Output of a DFT surrogate for known or invented materials

LiWSbO6 (P-1) by ML-HSE06, on the structure from r2SCAN → high-frequency dielectric constant (HSE06) 3.95
Sb(0001) on LiTaO3(10−10) (lithium niobate structure) by ML-r2SCAN+rVV10 (remark: this method failed a lab check) → interface separation energy 0.29 J m-2
interface of Ga<sub>0.6875</sub>Al<sub>0.3125</sub>As with In<sub>0.3125</sub>Al<sub>0.6875</sub>As<sub>0.875</sub>P<sub>0.125</sub>, coherently strained to (001)-oriented InP by ML-HSE06+SOC (remark: this method failed a lab check) → ΔE<sub>c</sub> (In<sub>0.3125</sub>Al<sub>0.6875</sub>As<sub>0.875</sub>P<sub>0.125</sub> relative to Al<sub>0.3125</sub>Ga<sub>0.6875</sub>As) 0.31 eV
HfO<sub>9</sub>Si<sub>3</sub>Sr (P-6c2) by ML-r2SCAN+U → predicted energy band gap 5.41 eV
AsHgRbS<sub>3</sub> (Cmce) by ML-r2SCAN+rVV10 (remark: without LO-TO splitting) → ω<sub>max</sub>(Γ) 403 1/cm
melt-quenched amorphous Hf<sub>0.62</sub>Sc<sub>0.38</sub>O<sub>0.72</sub>N<sub>0.72</sub> by ML-r2SCAN+rVV10 (remark: a learned potential made the glass) → formation energy E<sub>f</sub> -2.74 eV per atom
BaSiAs2 (C2/c) by ML-hybrid DFT (HSE06) → predicted energy band gap 1.29 eV
Ir in Al at 650 K by ML-DFT (r2SCAN) → ΔG<sub>seg</sub> at grain boundaries -0.63 eV
AgCo<sub>4</sub>Cu<sub>15</sub> (P4/mmm) by ML-DFT (r2SCAN) → bulk modulus 163 GPa
melt-quenched amorphous ZrO<sub>2</sub>–Nb<sub>2</sub>O<sub>5</sub> (82.4 mol% ZrO<sub>2</sub>, 17.6 mol% Nb<sub>2</sub>O<sub>5</sub>) by ML-r2SCAN with HSE06's shift (remark: a learned potential made the glass; this method failed a lab check) → predicted Tauc optical gap 4.40 eV
Ni(111) bonded to Al-terminated Ti<sub>2</sub>AlC(0001) (211 MAX type) by ML-r2SCAN+rVV10 (remark: this method failed a lab check) → interface separation energy 4.23 J m-2
amorphous Zr71Si16B13 oxynitride with 18% N by ML-r2SCAN+rVV10 (remark: a learned potential made the glass) → mass density 4.75 g/cm^3